Q: What does ML-DFT (r2SCAN) give for CrRhO₄ [P1̄, no. 2]?
A: The predicted least direct gap is 0.34 eV.

Q: What does ML-hybrid DFT (HSE06) give for Fr₂HgCd₂Te₃S [C2, no. 5]?
A: The predicted least direct gap is 2.11 eV.

Q: What does ML-DFT (r2SCAN) give for Be₄B₆O₁₂Se [R3c, no. 161]?
A: The predicted least direct gap is 6.36 eV.

Task: estimate the ML-hybrid DFT (HSE06) result for (NO)(TeO₃F) [R3m, no. 160].
Answer: predicted least direct gap 4.00 eV